NbCrAg2Ru2 (P4/mmm) by ML-r2SCAN -> plasma frequency 3.63 eV
Co (0001)/rock salt-structured VN (001) stack by ML-r²SCAN+rVV10 (remark: this method failed a lab check) -> work of separation 2.43 J/m²
Ac3SbO6 (R-3), (21-34) surface by ML-RPBE -> adsorption energy of H by RPBE 0.18 eV
Ni4B3 in contact with Si (110) by ML-r2SCAN -> interface energy 0.54 J/m²
amorphous B53Zr19Bi17Si11 oxynitride with 5% N by ML-r²SCAN with HSE06's shift (remark: a learned potential made the glass; this method failed a lab check) -> predicted Tauc gap 4.50 eV
HfSeS (P-3m1), temperature: 300 by ML-r²SCAN+rVV10 -> mean lattice thermal conductivity with one isotope of each element at 300 K by the Boltzmann equation in r2SCAN 10.2 W/(m K)
HgGe(BO3)2 (P-42m) by ML-r2SCAN -> electronic permittivity by r2SCAN 3.85
Bi in Pt at 450 K by ML-r2SCAN -> free energy of segregation to grain boundaries -0.74 eV
Pd6Ag2BP (R-3) by ML-r2SCAN -> formation energy -0.26 eV/atom
Mo3B2 (100) on DyNiSb (110) by ML-r²SCAN+rVV10 with HSE06 band edges (remark: this method failed a lab check; 4f levels left out) -> electron barrier 0.22 eV
Ba2MgTeO6 (Fm-3m), (110) surface, from the bulk band edges by ML-r2SCAN -> ionization energy 6.50 eV
MoZr4Cd (F-43m) by ML-r2SCAN -> bulk modulus 110 GPa